Calculated results with some random noise added

Crystal, Space group, System, Method, Remark, Result
α-Al2O3, R-3c, single Hf atom replacing Al paired with substitutional Mg on the Al site at nearest-neighbour distance, approximate HSE06, -, defect-pair binding energy for Hf_Al(-1) + Mg_Al(-1) → Hf_Al–Mg_Al(-2) 0.23 eV
β-Ga2O3, -, complex of Ge at a Ga site and a Ga vacancy, approximate HSE06, v_Ga can rearrange into a lower defect, binding energy (attraction positive) for Ge_Ga(+1) + v_Ga(-3) → Ge_Ga–v_Ga(-2) 1.49 eV
4H-SiC, -, Mg on Si's site next to Ti on Si's site, approximate HSE06, -, binding energy associated with Mg_Si(+1) + Ti_Si(0) → Mg_Si–Ti_Si(+1) -0.02 eV
ferroelectric orthorhombic HfO2, -, Al_Hf-Ti_Hf pair, approximate HSE06, -, pair binding energy (Al_Hf(-1) + Ti_Hf(0) → Al_Hf–Ti_Hf(-1)) 0.38 eV
diamond cubic Si, Fd-3m, "Au on Si's site next to interstitial vanadium (V, which isn't a vacancy)", approximate HSE06 hybrid DFT, -, pair binding energy for Fermi level at the valence band maximum (energy released on pairing) 0.78 eV
ZnO, P63mc, "interstitial Mo atoms [+3], wurtzite, unpaired electrons: 3", approximate r2SCAN, "In r2SCAN a form with the displaced host atom further from the guest, or the host further rearranged, lies up to 0.2 eV below the lowest compact form", energy barrier for diffusion (excluding formation) (within the (0 0 1) plane) 0.46 eV
w-AlN, -, B_Al-Ge_Al complex, approximate HSE06, -, pair binding energy (B_Al(0) + Ge_Al(-1) → B_Al–Ge_Al(-1)) 0.85 eV
HfZrO4, Pc, "nearest-neighbour pair of La occupying one Zr site and Y occupying one Hf site, an ordered alloy", approximate HSE06, -, binding energy for La_Zr(0) + Y_Hf(0) → La_Zr–Y_Hf(0) 0.98 eV